ScB12 on BAs(001) by ML-r2SCAN with HSE06 band edges (remark: this method failed a lab check) → electron barrier 1.08 eV
Y5Si3 on diamond(110) by ML-r2SCAN with HSE06 band edges (remark: this method failed a lab check) → electron barrier 4.15 eV
Sc3RuC4 on AlGaSb2(001) by ML-r2SCAN with HSE06 band edges (remark: this method failed a lab check) → electron barrier 0.30 eV
HfNi2Ga on ZnO(0001) by ML-r2SCAN with HSE06 band edges (remark: this method failed a lab check) → electron barrier -0.91 eV
Au$_2$Ga/β-Ga$_2$O$_3$(001) Schottky junction by ML-r2SCAN with HSE06 band edges (remark: this method failed a lab check) → electron barrier 0.91 eV
YPt3 on GaAs(001) by ML-r2SCAN with HSE06 band edges (remark: this method failed a lab check) → electron barrier 0.58 eV
HfSn/Ge(110) Schottky junction by ML-r2SCAN with HSE06 band edges (remark: this method failed a lab check) → electron barrier 0.49 eV
V$_2$H/InP(110) Schottky junction by ML-r2SCAN with HSE06 band edges (remark: this method failed a lab check) → electron barrier 0.31 eV
Cr$_3$Ge/N-terminated diamond(001) Schottky junction by ML-r2SCAN with HSE06 band edges (remark: this method failed a lab check) → electron barrier 3.19 eV
BaSi/ZnO(10$\bar{1}$0) Schottky junction by ML-r2SCAN with HSE06 band edges (remark: this method failed a lab check) → electron barrier -0.34 eV
YSn$_3$/ZnSe(001) Schottky junction by ML-r2SCAN with HSE06 band edges (remark: this method failed a lab check) → electron barrier 0.58 eV
HfAl3 on ZnO(0001) by ML-r2SCAN with HSE06 band edges (remark: this method failed a lab check) → electron barrier -0.77 eV
Nb3Rh on Ge(001) by ML-r2SCAN with HSE06 band edges (remark: this method failed a lab check) → electron barrier 0.52 eV
Hf3Ge2 on InAs(001) by ML-r2SCAN with HSE06 band edges (remark: this method failed a lab check) → electron barrier -0.35 eV
WGe$_2$/c-BN(110) Schottky junction by ML-r2SCAN with HSE06 band edges (remark: this method failed a lab check) → electron barrier 2.99 eV
MoN/c-BN(001) Schottky junction by ML-r2SCAN with HSE06 band edges (remark: this method failed a lab check) → electron barrier 3.89 eV
Zr$_5$Si$_3$/c-BN(001) Schottky junction by ML-r2SCAN with HSE06 band edges (remark: this method failed a lab check) → electron barrier 3.13 eV
TiCu/SiGe(110) Schottky junction by ML-r2SCAN with HSE06 band edges (remark: this method failed a lab check) → electron barrier 0.55 eV
NiAs/Ge(001) Schottky junction by ML-r2SCAN with HSE06 band edges (remark: this method failed a lab check) → electron barrier 0.60 eV
ZrNi$_2$Ga/InGaAs$_2$(110) Schottky junction by ML-r2SCAN with HSE06 band edges (remark: this method failed a lab check) → electron barrier -0.22 eV
PdGa/4H-SiC(0001) Schottky junction by ML-r2SCAN with HSE06 band edges (remark: this method failed a lab check) → electron barrier 1.60 eV
MoB/GaN(10$\bar{1}$0) Schottky junction by ML-r2SCAN with HSE06 band edges (remark: this method failed a lab check) → electron barrier 0.93 eV
ErGa$_2$/O-terminated diamond(001) Schottky junction by ML-r2SCAN with HSE06 band edges (remark: this method failed a lab check; 4f levels left out) → electron barrier 3.81 eV
AgZn/InGaAs$_2$(110) Schottky junction by ML-r2SCAN with HSE06 band edges (remark: this method failed a lab check) → electron barrier 0.08 eV